Properties predicted by machine learning for real and hypothetical materials (not calculations).

We ran ML-r2SCAN+rVV10 on SrMg(110) [Pm-3m] deposited on TaN(100) [Fm-3m] (remark: this method failed a lab check) and found that its separation work is 1.55 J/m².
We ran ML-r2SCAN+rVV10 on Pm-3m NdCd(110) on Fd-3m Si(111), fit 4 (remark: this method failed a lab check) and found that its separation work is 2.54 J/m².
When Mo2C(010) [Pbcn] deposited on Rh2P(111) [Fm-3m] is calculated with ML-r2SCAN+rVV10 (remark: this method failed a lab check), the separation work is 3.78 J/m².
When Ba2ZrS4(001) [I4/mmm] deposited on La2O3(110) [Ia-3] is calculated with ML-r2SCAN+rVV10 (remark: this method failed a lab check), the separation work is 0.79 J/m².
When Pnnm RuP2(010) on F-43m InP(111)B is calculated with ML-r2SCAN+rVV10 (remark: this method failed a lab check), the separation work is 1.70 J/m².
We ran ML-r2SCAN+rVV10 on InI(010) [Cmcm] deposited on HfO2(100) [P4_2/nmc], fit 2 (remark: this method failed a lab check) and found that its separation work is 0.67 J/m².
When As(0001) [R-3m] deposited on HfZrO4(001) [P-1] [baddeleyite (001)], fit 2 is calculated with ML-r2SCAN+rVV10 (remark: this method failed a lab check), the separation work is 0.44 J/m².
We ran ML-r2SCAN+rVV10 on AgAlS2(103) [I-42d] deposited on Sr2TiO4(001) [I4/mmm] (remark: this method failed a lab check) and found that its separation work is 1.03 J/m².
When Gd2Sn2O7(110) [Fd-3m] deposited on Si3N4(10-10) [P31c] is calculated with ML-r2SCAN+rVV10 (remark: this method failed a lab check), the separation work is 2.30 J/m².
When I41md TaAs(001) on P42/ncm AuBr(001), fit 2 is calculated with ML-r2SCAN+rVV10 (remark: this method failed a lab check), the separation work is 2.08 J/m².
When LaGa2(10-12) [P6/mmm] deposited on CuGaS2(101) [I-42d] is calculated with ML-r2SCAN+rVV10 (remark: this method failed a lab check), the separation work is 1.79 J/m².
We ran ML-r2SCAN+rVV10 on Cu2ZnSiS4(010) [Pmn2_1] deposited on AlSb(110) [F-43m], fit 3 (remark: this method failed a lab check) and found that its separation work is 0.38 J/m².
When P21/c HfO2(11-1) on Pnma SnSe(100) is calculated with ML-r2SCAN+rVV10 (remark: this method failed a lab check), the separation work is 0.45 J/m².
When Cu2ZnSiTe4(001) [I-42m] deposited on WS2(0001) [P6_3/mmc] is calculated with ML-r2SCAN+rVV10 (remark: this method failed a lab check), the separation work is 0.34 J/m².
We ran ML-r2SCAN+rVV10 on ZrGe(010) [Pnma] deposited on SrZnO2(101) [Pnma] (remark: this method failed a lab check) and found that its separation work is 1.40 J/m².
We ran ML-r2SCAN+rVV10 on Fm-3m PbSe(110) on P42/mnm SnO2(100) (remark: this method failed a lab check) and found that its separation work is 0.64 J/m².
When P-1 Te3SeO8(001) on P4/mmm TiAl(101) is calculated with ML-r2SCAN+rVV10 (remark: this method failed a lab check), the separation work is 3.93 J/m².
When F-43m CdS(110) on P21/m PbTi3O7(100) is calculated with ML-r2SCAN+rVV10 (remark: this method failed a lab check), the separation work is 0.56 J/m².
We ran ML-r2SCAN+rVV10 on BP(110) [F-43m] deposited on Al4CO4(010) [Cmc2_1] (remark: this method failed a lab check) and found that its separation work is 1.16 J/m².
We ran ML-r2SCAN+rVV10 on LaCuO2(01-12) [R-3m] deposited on NiTiO3(0001) [R-3] (remark: this method failed a lab check) and found that its separation work is 1.33 J/m².
We ran ML-r2SCAN+rVV10 on P-4m2 Si3Ge(210) [diamond structure (310)] on P-43m Cu3TaTe4(110), fit 2 (remark: this method failed a lab check) and found that its separation work is 1.03 J/m².
We ran ML-r2SCAN+rVV10 on Nb4N5(001) [I4/m] deposited on Ag2F(01-11) [P-3m1] (remark: this method failed a lab check) and found that its separation work is 1.84 J/m².
When GaN(110) [F-43m] deposited on SnSe(100) [Pnma] is calculated with ML-r2SCAN+rVV10 (remark: this method failed a lab check), the separation work is 0.82 J/m².
When WSi2(101) [I4/mmm] deposited on GaAs(110) [F-43m] is calculated with ML-r2SCAN+rVV10 (remark: this method failed a lab check), the separation work is 1.52 J/m².
We ran ML-r2SCAN+rVV10 on Ni3Ge(111) [Pm-3m] deposited on GaP(110) [F-43m] (remark: this method failed a lab check) and found that its separation work is 2.19 J/m².
We ran ML-r2SCAN+rVV10 on ScAuSn(110) [F-43m] deposited on HfN(100) [Fm-3m] (remark: this method failed a lab check) and found that its separation work is 2.03 J/m².
We ran ML-r2SCAN+rVV10 on Hf(10-11) [P6_3/mmc] deposited on Dy(10-10) [P6_3/mmc] (remark: this method failed a lab check) and found that its separation work is 2.82 J/m².
When Ag(100) [Fm-3m] deposited on InTaO4(010) [P2/c] is calculated with ML-r2SCAN+rVV10 (remark: this method failed a lab check), the separation work is 1.05 J/m².
When GaS(0001) [P6_3/mmc] deposited on Mg(0001) [P6_3/mmc] is calculated with ML-r2SCAN+rVV10 (remark: this method failed a lab check), the separation work is 0.28 J/m².
We ran ML-r2SCAN+rVV10 on RuB2(001) [Pmmn] deposited on SiC2N4(111) [Pn-3m] (remark: this method failed a lab check) and found that its separation work is 1.54 J/m².
We ran ML-r2SCAN+rVV10 on NaCl(100) [Fm-3m] deposited on CuNbO3(110) [C2/m] (remark: this method failed a lab check) and found that its separation work is 0.44 J/m².
When C2/m NbAs2(001) on Pnma CsPbBr3(010), fit 2 is calculated with ML-r2SCAN+rVV10 (remark: this method failed a lab check), the separation work is 1.13 J/m².